Estimated by a model fitted to DFT

crystal & theory & remark & work of separation per unit area [J m-2] \\
\hline
film of β-PbF₂(111) on monoclinic XeF₃(101̄) & ML-r2SCAN+rVV10 & - & 0.26 \\
film of trigonal ZrTe₂(0001) on hexagonal V₂AlC(0001) & ML-r2SCAN+rVV10 & - & 1.91 \\
F-43m InP(110) on Fm-3m Na2Se(110) & ML-r2SCAN+rVV10 & - & 0.52 \\
film of hexagonal Ti(101̄0) on cubic SrTl(110) & ML-r2SCAN+rVV10 & - & 2.1 \\
film of C40 TaGe₂(101̄0) on tetragonal AlInAs₂(112) [zincblende (110)] & ML-r2SCAN+rVV10 & this method failed a lab check: work of separation & 1.46 \\
film of cubic Li₂Se(111) on cubic Mg₃NF₃(100) & ML-r2SCAN+rVV10 & - & 0.54 \\
film of cubic ZrRh₃(111) on L10 MnPt(001) & ML-r2SCAN+rVV10 & - & 4.22 \\
I41/amd Sn(110) on I4/mcm BaTe2(101) & ML-r2SCAN+rVV10 & this method failed a lab check: work of separation & 0.79 \\